Surrogate-model predictions

| formula | theory | work of separation [J/m²] |
|---|---|---|
| B27-TiB(210)/cubic LaH2(110) stack | ML-predicted r2SCAN+rVV10 | 1.7 |
| orthorhombic BiF3(101)/tetragonal BaMoO4(112) stack | ML-predicted r2SCAN+rVV10 | 0.8 |